ML-DFT (r2SCAN) predicts that ordered HfPdAgIn0.5Ga0.5 (space group P4/mmm) has a spectral width of the hyperbolic regime of 0.00 eV. ML-DFT (r2SCAN) predicts that Mg5Ir4Bi (space group C2/m) has a spectral width of the hyperbolic regime of 0.00 eV. ML-DFT (r2SCAN) predicts that Ni8PtSi4B2 (space group I-42m) has a spectral width of the hyperbolic regime of 0.00 eV. ML-r2SCAN+rVV10 gives Y5BiS4 (space group C2/m) a spectral width of the hyperbolic regime of 0.00 eV. ML-r2SCAN+rVV10 predicts that S3As (space group P4/mmm) has a spectral width of the hyperbolic regime of 0.49 eV. ML-DFT (r2SCAN) predicts that SrCoNi4As (space group I-4) has a spectral width of the hyperbolic regime of 0.00 eV. ML-DFT (r2SCAN) predicts that ordered LaGa1.5In0.5Si2 (space group P-4m2) has a spectral width of the hyperbolic regime of 0.00 eV. ML-DFT (r2SCAN) predicts that HfAu6Zn6 (space group P6/mmm) has a spectral width of the hyperbolic regime of 0.00 eV. ML-DFT (r2SCAN) gives LaRh6GaGe3 (space group P-6m2) a spectral width of the hyperbolic regime of 0.00 eV. ML-DFT (r2SCAN) predicts that ordered Mg0.4Zn0.6Al5In (space group P4/mmm) has a spectral width of the hyperbolic regime of 0.00 eV. ML-DFT (r2SCAN) predicts that Y2Ni4ZnAs3 (space group P-4m2) has a spectral width of the hyperbolic regime of 0.00 eV. ML-DFT (r2SCAN) predicts that Sr4In4AgGe8Os3 (space group P-31m) has a spectral width of the hyperbolic regime of 0.00 eV.